Neural-network predictions for known or invented materials.

Within an ML model of the study of a defect (r2SCAN, against HSE06's band edges, with one trapped carrier's self-interaction removed), interstitial Na in Ba4Ti3O10 (Fmm2) (remark: further charges may be stable) is found to have a defect's formation energy in mid-gap, under the growth that favours it of 1.0 eV.
Au3Pt22Bi32I9 (P4212) was studied in ML-r2SCAN+rVV10, where its formation energy equals -0.3 eV per atom.
Ag diffusing interstitially in GaAgSe2 (I-42d) (ion charge: 1, path: the easiest) was studied in ML-r2SCAN on a learned potential's paths, where its migration barrier equals 0.0 eV.
the zirconium germanate (001)/GST124(0001) interface was studied in ML-r2SCAN+rVV10 with HSE06 band edges, where its valence offset (film less substrate) equals -4.1 eV.
Within ML-DFT (LDA), the (321) surface of La5Ir2Sn (I4/mcm) is found to have a work function of 3.0 eV.
Within ML-DFT (r2SCAN), AgNi on amorphous hafnium oxide, with 4.5 interfacial O atoms per nm² (remark: a learned potential made the glass) is found to have a unrelaxed work of separation of 2.4 J/m².
amorphous Ga36Hf31Zn20Si13 oxide was studied in ML-r2SCAN+rVV10 (remark: a learned potential made the glass), where its formation energy equals -2.7 eV/atom.
Within ML-r2SCAN+rVV10 with HSE06 band edges, the indium(I) bromide (110)/aluminum antimonide (110) interface is found to have a valence offset (film less substrate) of -0.5 eV.
MnCaF6 (P213) was studied in ML-hybrid DFT (HSE06), where its estimated band gap equals 5.5 eV.
Within ML-DFT (r2SCAN), InPd5Si (P-4m2) is found to have a bulk modulus of 165 GPa.
Within ML-r2SCAN+rVV10, La4N2OTe2 (P1) is found to have a shear modulus of 27 GPa.
Within ML-r2SCAN with HSE06's shift, amorphous Pd44B24Al18W14 oxide (remark: a learned potential made the glass; this method failed a lab check) is found to have an estimated Tauc gap of 3.6 eV.
Within ML-DFT (r2SCAN), a pair of Ga_Sc and Sc_Ga antisite defects in GaScSiO5 (C2/m) (charge: 0) is found to have an energy to exchange two nearby atoms of 1.2 eV.
Within ML-DFT (r2SCAN), Y dissolved in Au at 450 K is found to have a free energy of segregation to grain boundaries of -0.5 eV.
Ru(0001) on LaAlO3(10−14) (rhombohedral perovskite structure) was studied in ML-r2SCAN+rVV10 (remark: this method failed a lab check), where its work of separation equals 1.5 J/m².
Within ML-DFT (r2SCAN), ZrCo2Be2 (I4/mmm) is found to have a shear modulus of 62 GPa.